# Approximate values from a learned model for materials that may not exist (not simulated directly)

- K-doped Co at 500 K: ML-r2SCAN ΔG_seg (bulk → GB) -1.89 eV
- As-doped Ni at 550 K: ML-r2SCAN ΔG_seg (bulk → GB) -0.64 eV
- Sc-doped Cu at 800 K: ML-r2SCAN ΔG_seg (bulk → GB) -0.79 eV
- F-doped Pt at 900 K: ML-r2SCAN ΔG_seg (bulk → GB) -0.57 eV
- Br-doped Cu at 500 K: ML-r2SCAN ΔG_seg (bulk → GB) -1.15 eV
- O in Pt at 800 K: ML-r2SCAN ΔG_seg (bulk → GB) -0.47 eV
- Br-doped Cu at 550 K: ML-r2SCAN ΔG_seg (bulk → GB) -1.14 eV
- Ba-doped Ru at 600 K: ML-r2SCAN ΔG_seg (bulk → GB) -1.92 eV
- Sr in Cu at 450 K: ML-r2SCAN ΔG_seg (bulk → GB) -1.99 eV
- N-doped Cu at 900 K: ML-r2SCAN ΔG_seg (bulk → GB) -0.56 eV
- La in Ru at 550 K: ML-r2SCAN ΔG_seg (bulk → GB) -1.62 eV
- Sb in W at 700 K: ML-r2SCAN ΔG_seg (bulk → GB) -1.83 eV
- Ta in W at 850 K: ML-r2SCAN ΔG_seg (bulk → GB) -0.19 eV
- Sr-doped Ag at 400 K: ML-r2SCAN ΔG_seg (bulk → GB) -0.99 eV
- Zn-doped Pd at 700 K: ML-r2SCAN ΔG_seg (bulk → GB) -0.11 eV
- Rh solute in hcp Co at 800 K: ML-r2SCAN ΔG_seg (bulk → GB) -0.18 eV
- Zr-doped Mo at 550 K: ML-r2SCAN ΔG_seg (bulk → GB) -0.63 eV
- O-doped Al at 800 K: ML-r2SCAN ΔG_seg (bulk → GB) -0.30 eV
- Cd in Ta at 600 K: ML-r2SCAN ΔG_seg (bulk → GB) -0.42 eV
- Re in Ti at 700 K: ML-r2SCAN ΔG_seg (bulk → GB) -0.44 eV
- Y-doped Ti at 700 K: ML-r2SCAN ΔG_seg (bulk → GB) -0.26 eV
- Ca-doped Ti at 750 K: ML-r2SCAN ΔG_seg (bulk → GB) -0.31 eV
- Hg-doped Pt at 600 K: ML-r2SCAN ΔG_seg (bulk → GB) -0.34 eV
- C-doped Ni at 700 K: ML-r2SCAN ΔG_seg (bulk → GB) -0.80 eV
- F-doped Cu at 450 K: ML-r2SCAN ΔG_seg (bulk → GB) -0.99 eV
- As-doped Cu at 400 K: ML-r2SCAN ΔG_seg (bulk → GB) -0.64 eV
- Sr-doped Ir at 700 K: ML-r2SCAN ΔG_seg (bulk → GB) -2.28 eV
- Ga-doped Au at 450 K: ML-r2SCAN ΔG_seg (bulk → GB) -0.29 eV
- Sc-doped Pd at 700 K: ML-r2SCAN ΔG_seg (bulk → GB) -0.06 eV
- O-doped Ag at 800 K: ML-r2SCAN ΔG_seg (bulk → GB) -0.33 eV
- Sc-doped Cu at 550 K: ML-r2SCAN ΔG_seg (bulk → GB) -0.83 eV